Estimates from a network trained on simulations for known or invented materials (not first-principles results).

Within ML-r2SCAN + spin-orbit coupling, InRhSe₃ (space group P2₁/m, #11) is found to have a spin-splitting strength α in the conduction band of 0.000 eV Å.
Na₃TiIn₃O₈ (space group R3̄m, #166) was studied in ML-r2SCAN + spin-orbit coupling, where its spin-splitting strength α in the conduction band equals 0.000 eV Å.
Ac2ZrS5 (space group Pnma) was studied in ML-r2SCAN + spin-orbit coupling, where its spin-splitting strength α in the conduction band equals 0.000 eV Å.
Within ML-r2SCAN + spin-orbit coupling, CuIrF₆ (space group C2/c, #15) is found to have a spin-splitting strength α in the conduction band of 0.000 eV Å.
LiPbF₃ (space group R3c, #161) was studied in ML-r2SCAN + spin-orbit coupling, where its spin-splitting strength α in the conduction band equals 0.408 eV Å.
HgHfCl₆ (space group P1, #1) was studied in ML-r2SCAN + spin-orbit coupling, where its spin-splitting strength α in the conduction band equals 0.078 eV Å.
Within ML-r2SCAN + spin-orbit coupling, H₆C₆IBr (space group Aem2, #39) is found to have a spin-splitting strength α in the conduction band of 0.134 eV Å.
Within ML-r2SCAN + spin-orbit coupling, C₁₅H₉F₅N₂O₂ (space group P1̄, #2) is found to have a spin-splitting strength α in the conduction band of 0.000 eV Å.
ordered BaTe₀.₅S₀.₅ (space group P6₃/mmc, #194) was studied in ML-r2SCAN + spin-orbit coupling, where its spin-splitting strength α in the conduction band equals 0.000 eV Å.
C₇H₇LiO₄ (space group P2₁/c, #14) was studied in ML-r2SCAN + spin-orbit coupling, where its spin-splitting strength α in the conduction band equals 0.000 eV Å.
ordered K₀.₂₅Rb₀.₇₅I (space group Cmmm, #65) was studied in ML-r2SCAN + spin-orbit coupling, where its spin-splitting strength α in the conduction band equals 0.000 eV Å.
K2TiTe3 (space group C2/m) was studied in ML-r2SCAN + spin-orbit coupling, where its spin-splitting strength α in the conduction band equals 0.000 eV Å.
Within ML-r2SCAN + spin-orbit coupling, K₂Li₁₄Hf₃O₁₄ (space group Immm, #71) is found to have a spin-splitting strength α in the conduction band of 0.000 eV Å.
Within ML-r2SCAN + spin-orbit coupling, As₂TeSe₂ (space group Pmn2₁, #31) is found to have a spin-splitting strength α in the conduction band of 0.734 eV Å.
C12H8MnN2O4 (space group C2/c) was studied in ML-r2SCAN + spin-orbit coupling, where its spin-splitting strength α in the conduction band equals 0.000 eV Å.
ordered K₀.₅Na₀.₅OH (space group I4/mcm, #140) was studied in ML-r2SCAN + spin-orbit coupling, where its spin-splitting strength α in the conduction band equals 0.000 eV Å.
Within ML-r2SCAN + spin-orbit coupling, LaBiTe₃ (space group P2₁/m, #11) is found to have a spin-splitting strength α in the conduction band of 0.000 eV Å.
Within ML-r2SCAN + spin-orbit coupling, C₁₆H₁₂ClN₃S (space group P1̄, #2) is found to have a spin-splitting strength α in the conduction band of 0.000 eV Å.
Within ML-r2SCAN + spin-orbit coupling, Li4Y3Tl2In3S12 (space group P4mm) is found to have a spin-splitting strength α in the conduction band of 0.147 eV Å.
Within ML-r2SCAN + spin-orbit coupling, BaB₈C₂N₆ (space group Pnnm, #58) is found to have a spin-splitting strength α in the conduction band of 0.000 eV Å.
Within ML-r2SCAN + spin-orbit coupling, Li₂Si₃O₇ (space group C2/c, #15) is found to have a spin-splitting strength α in the conduction band of 0.000 eV Å.
Within ML-r2SCAN + spin-orbit coupling, C₁₂H₁₈Bi₂O₂ (space group P2₁/c, #14) is found to have a spin-splitting strength α in the conduction band of 0.000 eV Å.
Within ML-r2SCAN + spin-orbit coupling, double perovskite Ca₂ScTaO₆ is found to have a spin-splitting strength α in the conduction band of 0.000 eV Å.
Within ML-r2SCAN + spin-orbit coupling, BaNaScTe3 (space group Cmcm) is found to have a spin-splitting strength α in the conduction band of 0.000 eV Å.